This document contains no calculations or measurements, only machine-learned estimates of what each named method would give. Some random noise has been added.

Our ML-HSE06 hybrid DFT estimate of the binding energy for neutral pair from neutral constituents (> 0 is attractive) for a hydrogen–bismuth defect pair (H(i)–Bi(Ti)) in rutile TiO2 is about 0.83 eV.
The ML-r2SCAN meta-GGA data give the segregation energy for S on the Si sublattice at the Si(001) face beneath a layer of ZrVSi (remark: an idealized interface) as -2.5 eV.
The ML-r2SCAN+rVV10 functional places the work of separation after relaxation for the Rh(111)/tetragonal zirconia-type HfO<sub>2</sub>(001) stack with 6.5e14 atoms/cm² of Cr between the layers (remark: this method failed a lab check: a work of adhesion's change between two substrates) at 2.17 J/m^2.
For substitutional Be at the interface between Y<sub>3</sub>Si<sub>5</sub> and SiGe(001) (remark: an idealized interface), we find the ML-r2SCAN meta-GGA segregation energy per dopant atom to be -2.0 eV.
For the Na/SiGe(001) heterointerface hosting one Zn atom in place of a host Si atom (remark: an idealized interface), the bulk-to-interface transfer energy (dopant energy at the best interface site minus that in the semiconductor) expected from ML-r2SCAN meta-GGA is about -0.5 eV.
For an interstitial F atom at the interface of SiGe(001) with an overlayer of Pd (remark: an idealized interface), we find the ML-r2SCAN meta-GGA segregation energy (best interface site versus semiconductor bulk, negative values favour pile-up) to be -0.7 eV.
